Estimates, from a fitted model

In addition, the ML-estimated Young's modulus of LaTaN2 is 292 GPa.